Estimates from a network trained on simulations

ML-r²SCAN+U run on Y2FeSbO7 [Imma] finished: formation energy = -2.82 eV/atom
ML-r²SCAN with HSE06's shift run on amorphous Zr91Pd9 oxide (remark: a learned potential made the glass; this method failed a lab check) finished: estimated Tauc gap energy ET = 4.29 eV